Surrogate-model predictions for known or invented materials (not calculations):

Calculations on the junction between InxGa1−xAs (x = 0.6875) and In0.125Al0.3125Ga0.5625As, strained to GaAs (001) with ML-HSE06 with spin–orbit coupling (remark: this method failed a lab check) yield a VBM of In0.6875Ga0.3125As relative to In0.125Al0.3125Ga0.5625As of 0.36 eV. Calculations on SnGaNOF6 (Pnma, no. 62) with ML-r2SCAN+rVV10 yield a modulus of elasticity in shear of 20.5 GPa. With ML-HSE06 hybrid DFT, we obtain for Co on Sr's site in BaSr2As2 (P-3m1) (remark: further charges may be stable) a (1+/0) CTL above the VBM of 0.29 eV. With ML-HSE06 hybrid DFT, we obtain for AgFrS2 (Pna2_1, no. 33) an estimated band gap Eg of 2.19 eV.